compound  symmetry  theory  mean plasma frequency [eV]
CuPdS2  Pmna  ML-r²SCAN+rVV10, from the Fermi surface  2.7